Compound & Space group & Method & Imaginary permittivity ε″ at 633 nm \\
\hline
V2Ga2NiPd & R-3m & ML-r²SCAN & 24.7 \\
FePtIr6 & P4/mmm & ML-r²SCAN & 38.9 \\
Ti2MoPt & Fm-3m & ML-r²SCAN & 38.3 \\
La2PdAl3 & P63/mmc & ML-r²SCAN & 26.5 \\